Surrogate-model predictions for materials that may not exist (not simulated directly)

compound; functional; remark; valence offset (film less substrate) [eV]
film of cubic NaCl(100) on tetragonal BaTiO3(100); ML-r2SCAN+rVV10 with HSE06 band edges; -; -0.14
film of 4H SiC(11-20) on monoclinic Y2MoO6(100); ML-r2SCAN+rVV10 with HSE06 band edges; -; 1.60
F-43m CdS(110) on I-42d CuPN2(110); ML-r2SCAN+rVV10 with HSE06 band edges; -; -0.51
P-4m2 Ga2AsP(100) [zincblende (110)] on P63/mmc AgCoO2(10-10); ML-r2SCAN+rVV10 with HSE06 band edges; -; 1.19
film of hexagonal GaN(11-20) on hexagonal WSe2(0001); ML-r2SCAN+rVV10 with HSE06 band edges; -; -1.19
R-3 CaPtF6(10-11) on R-3c Al2O3(01-12); ML-r2SCAN+rVV10 with HSE06 band edges; -; -0.52
film of orthorhombic Sr2Si(010) on hexagonal MoSe2(0001); ML-r2SCAN+rVV10 with HSE06 band edges; -; 0.86
film of tetragonal Sm2O2Te(101) on orthorhombic CsS(011), lattice match 2; ML-r2SCAN+rVV10 with HSE06 band edges; 4f levels left out; 1.05
film of hexagonal InN(11-20) on trigonal CdAs2O6(10-10), lattice match 2; ML-r2SCAN+rVV10 with HSE06 band edges; -; 2.41
film of hexagonal MoTe2(0001) on delafossite CuCrO2(1-102); ML-r2SCAN+rVV10 with HSE06 band edges; -; 0.49
film of scheelite-type CaZnF4(001) on cubic InAs(110); ML-r2SCAN+rVV10 with HSE06 band edges; -; -5.38
film of orthorhombic Ag3PS4(010) on tetragonal InGaP2(100) [zincblende (110)], lattice match 3; ML-r2SCAN+rVV10 with HSE06 band edges; -; -0.53
film of trigonal Nd2O2Se(01-11) on cubic ZrOS(100), lattice match 3; ML-r2SCAN+rVV10 with HSE06 band edges; 4f levels left out; 0.43
film of cubic CsF(100) on cubic GeS(100); ML-r2SCAN+rVV10 with HSE06 band edges; -; -3.15
film of cubic CdTe(110) on orthorhombic SiS2(100); ML-r2SCAN+rVV10 with HSE06 band edges; -; 1.51
Fd-3m Ge(110) on Pnma LaBO3(101); ML-r2SCAN+rVV10 with HSE06 band edges; -; 3.60
I4/mcm Ba3SiO5(112) on P63mc BeO(11-20); ML-r2SCAN+rVV10 with HSE06 band edges; -; 4.33
Fm-3m GeTe(100) on F-43m InAs(110); ML-r2SCAN+rVV10 with HSE06 band edges; -; 0.73
film of tetragonal AgIn5Se8(001) on TiSi2-type RuAl2(001); ML-r2SCAN+rVV10 with HSE06 band edges; -; -1.19
Pmn21 Cu2CdSiS4(010) on P3121 Te(10-10); ML-r2SCAN+rVV10 with HSE06 band edges; -; -0.94
R-3m Ba3Nb2O8(01-15) on Fm-3m SrO(100); ML-r2SCAN+rVV10 with HSE06 band edges; -; -1.76
I-4 ZnIn2Se4(100) on Fddd Ag2SeO4(011); ML-r2SCAN+rVV10 with HSE06 band edges; -; 0.21
film of rhombohedral NdAlO3(01-12) on zircon-type HfSiO4(101); ML-r2SCAN+rVV10 with HSE06 band edges; 4f levels left out; 1.24
film of chalcopyrite MgGeP2(110) on tetragonal LaOBr(001), lattice match 2; ML-r2SCAN+rVV10 with HSE06 band edges; -; 2.21